Machine-learning estimates, not calculations

- Pnnm PtGe2(010) on C2/c CaGa4O7(100): surrogate r2SCAN+rVV10 (remark: this method failed a lab check: work of separation) work of separation 1.52 J/m^2
- Cmcm V2B3(010) on Cmcm CaPtO3(011): surrogate r2SCAN+rVV10 (remark: this method failed a lab check: work of separation) work of separation 4.83 J/m^2
- Fm-3m Ir(110) on R-3c PrAlO3(11-20): surrogate r2SCAN+rVV10 (remark: this method failed a lab check: work of separation) work of separation 2.27 J/m^2
- rhombohedral Ti8C5 (0001) covered by rutile iridium oxide (101): surrogate r2SCAN+rVV10 work of separation 6.6 J/m^2
- cubic zinc selenide (100) covered by orthorhombic cobalt monoboride (210): surrogate r2SCAN+rVV10 (remark: this method failed a lab check: work of separation) work of separation 1.21 J/m^2
- rhombohedral La4Ti3O12 (01-12) covered by CsCl-type NdHg (111): surrogate r2SCAN+rVV10 (remark: this method failed a lab check: work of separation) work of separation 1.85 J/m^2
- orthorhombic copper antimony disulfide (001) covered by cubic ruthenium aluminide (111): surrogate r2SCAN+rVV10 (remark: this method failed a lab check: work of separation) work of separation 3.16 J/m^2
- tetragonal zinc fluoride (101) covered by tetragonal titanium trialuminide (101): surrogate r2SCAN+rVV10 (remark: this method failed a lab check: work of separation) work of separation 1.92 J/m^2
- orthorhombic Zr2Se (010) covered by hexagonal magnesium diboride (10-10): surrogate r2SCAN+rVV10 work of separation 4.5 J/m^2
- cubic scandium arsenide (100) covered by hexagonal scandium diboride (0001): surrogate r2SCAN+rVV10 work of separation 2.43 J/m^2
- kagome CoSn (0001) covered by NaCl-type neodymium monotelluride (100): surrogate r2SCAN+rVV10 work of separation 2.06 J/m^2
- cubic thorium mononitride (100) covered by monoclinic Pt6Si5 (001): surrogate r2SCAN+rVV10 work of separation 2.99 J/m^2